Estimates, from a fitted model

compound | ML-estimated bulk modulus K [gigapascals]
K0.94Na0.06 | 3.56
MnSi(OH)6 (P42/n) | 57
Er6As | 54
Ga1.99Sn0.01O3 | 186
EuIr2 | 174
Ba(FeP3)4 | 142
Co4Bi2O9 | 110
YPdAs | 108
Ce0.9Bi0.1Co1.83As2 | 95
LaSI (Pnma) | 41.8
LaBi2Se4Cl | 47.3
Na9SrSb3Se10 | 24.4
Ce4O4Cl3 | 79
AlDy2O2 | 115
GaBiS3 | 35.9
La4Mg7Si6 (C2/m) | 62
Nd2Ti2S7 | 80
SmPO3 | 106
NaH0.9F0.1 | 24.1
Sr0.1495Ba0.8471Te | 33.3
Ba2CaCu2(FeO4)2 | 100
O22Ti | 10.5
In0.84Te0.2Se0.8 (Fm-3m) | 44.6
Al2Sn2O7 | 219
Fe2(SO3)3 | 41.0
V2Ni (P-31m) | 200
Ca1.728Sr1.152Fe0.09Mn0.03Al2Si3O12 | 155
Rb3Hg2Ni3I9Cl2 | 14.1
Pb2FeReO6 | 138
Mn2Ge3 | 93
Fe0.3Pt0.7 | 246
Sr5HfNb2Cr2O15 | 158